Calculated results with some random noise added

With approximate r2SCAN, we obtain for interstitial Si in the 0 charge state in bixbyite Y2O3 a migration barrier (in all three dimensions) of 1.46 eV.
With approximate HSE06, we obtain for Ar interstitial, q = 0 in zircon, ZrSiO4 (remark: In r2SCAN a form with the displaced host atom further from the guest, or the host further rearranged, lies up to 0.2 eV below the lowest compact form) a kinetic barrier to long-range diffusion (along [0 0 1]) of 0.29 eV.
Calculations on migration of interstitial nickel in LaAlO3 [R-3c] (rhombohedral, charge +1, unpaired electrons: 1) with approximate HSE06 yield a hopping barrier for long-range diffusion (in all three dimensions) of 2.17 eV.
With approximate r2SCAN, we obtain for Mg in interstitial configuration in the +2 charge state in rutile SnO2 a kinetic barrier to long-range diffusion (along [0 0 1]) of 0.19 eV.
With approximate r2SCAN, we obtain for Se-site N with an adjacent Se vacancy, q = -1 in ZnSe (zinc-blende) a migration barrier (in all three dimensions) of 2.44 eV.
With approximate r2SCAN, we obtain for migration of interstitial H in SiC [F-43m] (3C, charge -1) (remark: The final single points moved r2SCAN's barrier by -0.21 eV, so it depends on the k-points, or on which electronic state a run finds; At the lowest form or the saddle a carrier is only weakly bound, and spreads over much of the supercell) an energy barrier for diffusion (excluding formation) (in all three dimensions) of 2.37 eV.
With approximate r2SCAN, we obtain for He_int in charge state 0 in SiO2 (α-quartz) a rate-limiting migration barrier (along [0 0 1]) of 0.15 eV.
With approximate HSE06, we obtain for Ga interstitial [+1] in GeO2 [P3121] (α-quartz) (remark: The lowest form's or the saddle's largest moves, in the smaller cell and then in HSE06, add up to over 0.8 Å, so HSE06's value is less sure) a migration barrier (along [0 0 1]) of 1.12 eV.
Calculations on the -3 state of B_In bound to a nearest-neighbour In vacancy in InP [F-43m] (zinc-blende) with approximate r2SCAN yield a diffusion barrier (in all three dimensions) of 2.34 eV.
With approximate r2SCAN, we obtain for the H interstitial in charge state -1 in bulk 2H-WS2 (remark: r2SCAN's barrier changed by -0.10 eV from the smaller supercell to the larger, so it may not be converged in the cell's size) a migration barrier (within the (0 0 1) plane) of 0.05 eV.
Calculations on the Zr interstitial carrying total charge +4 in LiTaO3 (rhombohedral) with approximate r2SCAN (remark: The r2SCAN search in the smaller supercell gave a path whose top lies 0.2 eV above this path's highest saddle in that same cell; In r2SCAN the search met a form with two or more host atoms on other elements' sites, 1.7 eV under the path's top) yield a migration barrier (in all three dimensions) of 4.2 eV.
Calculations on Mn(i), q = +2 in zinc-blende AlAs (unpaired electrons: 5) with approximate HSE06 yield a long-range migration barrier (in all three dimensions) of 0.94 eV.
Calculations on the Mg_Al–V_Al complex in charge state -4 in AlN (wurtzite) with approximate r2SCAN (remark: The guest and the vacancy have formal charges of one sign, so they may repel, and be kept together only by the definition) yield a migration barrier (within the (0 0 1) plane) of 2.73 eV.
With approximate r2SCAN, we obtain for O interstitial [0] in SiGe [F-43m] (ordered zinc-blende) (remark: The final single points moved r2SCAN's barrier by -0.16 eV, so it depends on the k-points, or on which electronic state a run finds) a hopping barrier for long-range diffusion (in all three dimensions) of 2.07 eV.
With approximate r2SCAN, we obtain for interstitial Co atoms carrying total charge 0 in hexagonal La2O3 (unpaired electrons: 1) a kinetic barrier to long-range diffusion (within the (0 0 1) plane) of 0.75 eV.
With approximate r2SCAN, we obtain for Ag atom at an interstitial site carrying total charge +1 in rhombohedral YOF a migration barrier (in all three dimensions) of 3.09 eV.
Calculations on He(i), q = 0 in ZnS (zinc-blende) with approximate HSE06 yield a migration barrier (in all three dimensions) of 0.39 eV.
With approximate r2SCAN, we obtain for Sn(i), q = +2 in bulk hexagonal BN a migration barrier (within the (0 0 1) plane) of 0.67 eV.
With approximate r2SCAN, we obtain for diffusing Mo interstitials, q = +3 in ZnO [P63mc] (wurtzite, unpaired electrons: 3) (remark: In r2SCAN a form with the displaced host atom further from the guest, or the host further rearranged, lies up to 0.2 eV below the lowest compact form) a migration energy (within the (0 0 1) plane) of 1.37 eV.
Calculations on diffusing C interstitials with charge 0 in Si (diamond-cubic) with approximate r2SCAN yield an energy barrier for diffusion (excluding formation) (in all three dimensions) of 1.01 eV.
With approximate r2SCAN, we obtain for the interstitial Fe atom carrying total charge +3 in HfO2 (polar orthorhombic, unpaired electrons: 1) (remark: If the spin changes on the way, to 5 unpaired electrons, the barrier in r2SCAN could be as low as 2.20 eV; If the spin changes on the way, to 5 unpaired electrons, the barrier in HSE06 could be as low as 2.04 eV; If the spin changes on the way, to 3 unpaired electrons, the barrier in r2SCAN in the smaller cell could be as low as 2.30 eV) a rate-limiting migration barrier (along [0 0 1]) of 3.3 eV.
With approximate r2SCAN, we obtain for interstitially diffusing As with charge -1 in Al2O3 (θ-phase) a migration barrier (along [0 1 0]) of 0.7 eV.
Calculations on interstitial P, q = +1 in GaAs (zinc-blende) with approximate r2SCAN yield an activation energy for migration (in all three dimensions) of 0.84 eV.
With approximate r2SCAN, we obtain for Ni substituting Ta and migrating via a Ta vacancy in Ta [Im-3m] (bcc) an activation energy for migration (in all three dimensions) of 1.26 eV.
With approximate r2SCAN, we obtain for mobile interstitial In, q = +3 in SrTiO3 (tetragonal) a kinetic barrier to long-range diffusion (in all three dimensions) of 0.38 eV.
Calculations on interstitial Ni diffusion in Y3Al5O12 [Ia-3d] (garnet, charge +2, unpaired electrons: 2) with approximate r2SCAN yield a rate-limiting migration barrier (in all three dimensions) of 1.06 eV.
Calculations on Si hopping via vacancies in CdTe [F-43m] (zinc-blende, on Cd's site, paired with a vacancy of Cd, charge 0) with approximate r2SCAN yield a rate-limiting migration barrier (in all three dimensions) of 1.87 eV.
With approximate r2SCAN, we obtain for diffusing Zn interstitials [+2] in WSe2 (bulk 2H) a kinetic barrier to long-range diffusion (within the (0 0 1) plane) of 0.67 eV.
With approximate r2SCAN, we obtain for the Ga interstitial [+3] in YF3 (orthorhombic) a migration barrier (along [0 1 0]) of 2.07 eV.
With approximate r2SCAN, we obtain for Ta on the Co site paired with a Co vacancy in CoSi2 (fluorite-type) a long-range migration barrier (in all three dimensions) of 2.86 eV.
Calculations on O-site S with an adjacent O vacancy [+2] in monoclinic ZrO2 with approximate r2SCAN yield a hopping barrier for long-range diffusion (within the (1 0 0) plane) of 2.07 eV.